Values estimated by a neural network for possibly hypothetical materials.

ML-r2SCAN run on IrPdAl2 [P4/mmm] finished: C44 = 113 GPa
ML-r2SCAN run on NdTlAl₂ [No. 62] finished: C44 = 47 GPa
ML-r2SCAN run on IrCu₂Ga₆ [No. 164] finished: C44 = 30 GPa
ML-r2SCAN run on Sr₂Rh₄InGa₃ [No. 36] finished: C44 = 33 GPa
ML-r2SCAN run on SrNiPdIn₅ [No. 44] finished: C44 = 28 GPa
ML-r2SCAN run on MoSr₂Ag [No. 123] finished: C44 = 20 GPa
ML-r²SCAN+U run on Sr3FeAl12Si4O24(BO3)4 [Pm] finished: C44 = 58 GPa
ML-r2SCAN run on Ge₃V [No. 63] finished: C44 = 74 GPa
ML-r²SCAN+U run on Ca₆EuMn₃Sb₂O₁₇ [No. 11] finished: C44 = 78 GPa
ML-r²SCAN+U run on Fe(NO₃)F [No. 14] finished: C44 = 23 GPa
ML-r2SCAN run on NiRhIr₂ [No. 25] finished: C44 = 147 GPa
ML-r2SCAN run on LaIr₂O₆ [No. 162] finished: C44 = 51 GPa